formula & symmetry & system & functional & remark & result \\
\hline
interface of Si$_{1-x}$Ge$_{x}$ (x = 0.21875) with Si$_{1-x}$Ge$_{x}$ (x = 0.875), (001) orientation, at the in-plane lattice constant of Si & - & - & ML-HSE06+SOC & this method failed a lab check & hole barrier from the first layer into the second -0.69 eV \\
P213 ZrOS(100) on Cm InGa3N4(010) [wurtzite (11-20)] & - & - & ML-r²SCAN+rVV10 & this method failed a lab check & work of separation 2.20 J/m² \\
Fe(110) on Li2O(110) (antifluorite structure) & - & - & ML-r²SCAN+rVV10 with HSE06 band edges & - & electron barrier 3.13 eV \\
BaZn2O3 & Immm & Al on Zn's site & ML-HSE06 & further charges may be stable & transition level above valence band (+1/0) 3.17 eV \\
CaV$_{3}$O$_{8}$ (calcium vanadium oxide) & P2$_{1}$/m, no. 11 & - & ML-HSE06 & - & electronic permittivity 4.26 \\
PaO(CO$_{3}$)(OH) & P2$_{1}$, no. 4 & (001) slab, from the bulk band edges & ML-r²SCAN+U & - & ionization potential 7.95 eV \\
Ba$_{6}$RuO$_{8}$ (barium ruthenium oxide) & Fm-3m, no. 225 & - & ML-r2SCAN & - & formation energy -2.47 eV per atom \\
Ag2HgSiTeS3 & Cm & - & ML-r²SCAN+rVV10 & - & hole mass 0.81 m_e \\
Ca$_{2}$Sc$_{5}$Be$_{2}$P$_{5}$ (calcium scandium beryllium phosphide) & C2, no. 5 & - & ML-PBEsol & - & resistivity at 300 K 48 μΩ cm \\
a-SnMgO$_{3}$/GaN & - & - & ML-r²SCAN with hybrid band edges & a learned potential made the glass; this method failed a lab check & electron barrier -0.51 eV \\
a-SiO$_{2}$/(In,Li)O$_{x}$/a-HfO$_{2}$ (In:Li = 75:25 in the interlayer) & - & - & ML-r2SCAN & a learned potential made the glass; this method failed a lab check; the HfO2 is largely crystalline & threshold shift -0.423 V \\
tin diselenide (SnSe$_{2}$) & C2/m, no. 12 & (111) slab, from the bulk band edges & ML-r²SCAN+rVV10 & - & ionization potential 5.99 eV \\